Machine-learning estimates, not calculations

Compound  Functional  Remark  Work of separation W_sep [J/m^2]
rhenium trioxide-type ReO3(110) covered by Zn(0001)  ML-r²SCAN+rVV10  this method has passed no lab check, and failed one on pairs that react  0.59
tetragonal Ta2Se(001) on hexagonal Nb3Se4(10-10)  ML-r²SCAN+rVV10  -  0.98
orthorhombic Cr3C2(001) on tetragonal HgI2(001)  ML-r²SCAN+rVV10  this method failed a lab check: work of separation  1.64
rock salt-type NaF(110) covered by Rh(111)  ML-r²SCAN+rVV10  this method failed a lab check: a work of adhesion's change between two substrates  0.61
Pa-3 PdAs2(100) on Fd-3m LaNi2(100)  ML-r²SCAN+rVV10  -  2.58
hexagonal PtSn(10-11) on cubic NiMnSb(100)  ML-r²SCAN+rVV10  -  2.95
monoclinic ZrTe3(10-1) on tetragonal CuGaSe2(110)  ML-r²SCAN+rVV10  this method failed a lab check: work of separation  0.52
P63mc CdBr2(0001) [4H polytype] on F-43m ZnSe(110)  ML-r²SCAN+rVV10  -  0.18
cubic Fe(100) on B2 LiTl(110)  ML-r²SCAN+rVV10  -  2.47
RuAl(110) on TiC(110) (rock salt structure)  ML-r²SCAN+rVV10  this method has passed no lab check, and failed one on pairs that react  4.61
orthorhombic WTe2(001) on monoclinic BeP2(11-1)  ML-r²SCAN+rVV10  this method failed a lab check: work of separation  0.33
CuAl2-type Ta2B(101) covered by Al(001)  ML-r²SCAN+rVV10  this method has passed no lab check, and failed one on pairs that react  4.05
tetragonal Si3Ge(110) [diamond structure (100)] on tetragonal BaSrTi2O6(110) [perovskite (100)]  ML-r²SCAN+rVV10  -  1.86
P21/c La2SiO5(100) on Fm-3m RbI(100)  ML-r²SCAN+rVV10  -  0.64
Fm-3m Pd(100) on I41/amd Mo2N(001)  ML-r²SCAN+rVV10  -  3.79
cubic LaRh2(100) on tetragonal TiAl3(001)  ML-r²SCAN+rVV10  -  4.18
FeSi-type PdGa(100) on orthorhombic Pd3B(110)  ML-r²SCAN+rVV10  -  2.99
orthorhombic perovskite SrRuO3(010) on antifluorite Rh2P(100)  ML-r²SCAN+rVV10  -  3.45
F-43m ZnSe(110) on R-3m RbTbSe2(10-11)  ML-r²SCAN+rVV10  -  0.28
V-terminated A15-type V3Si(001) covered by Na(110)  ML-r²SCAN+rVV10  this method has passed no lab check, and failed one on pairs that react  1.13
tetragonal Ta2Ni(110) on rhombohedral Ga2O3(0001)  ML-r²SCAN+rVV10  this method failed a lab check: work of separation  4.05
cubic HfC(100) on cubic antiperovskite K3OI(100)  ML-r²SCAN+rVV10  this method failed a lab check: work of separation  1
monoclinic NbAs2(10-1) on trigonal TiS2(0001)  ML-r²SCAN+rVV10  this method failed a lab check: work of separation  0.47
P4/mmm Sr2Nb5O9(001) on P-6m2 MoP(0001)  ML-r²SCAN+rVV10  -  2.72
I4/mmm BaO2(001) on Cmc21 Ge2ON2(110)  ML-r²SCAN+rVV10  -  1.24
trigonal Ti2O(01-11) on tetragonal PrSF(001)  ML-r²SCAN+rVV10  this method failed a lab check: work of separation  1.72
monoclinic NbAs2(10-1) on tetragonal CuAu(110)  ML-r²SCAN+rVV10  -  1.82
hexagonal Na3As(0001) on rhombohedral InF3(0001)  ML-r²SCAN+rVV10  -  1.45
Fm-3m Cu(100) on C2/c CaAl4O7(110)  ML-r²SCAN+rVV10  this method failed a lab check: work of separation  1.43
cubic ZrN(100) on cubic LiBr(110)  ML-r²SCAN+rVV10  this method failed a lab check: work of separation  0.58
Pna21 CdP2(100) on Fm-3m LaN(100)  ML-r²SCAN+rVV10  -  1.03
Fm-3m Pt(111) on Cmcm YGe(010)  ML-r²SCAN+rVV10  -  3.78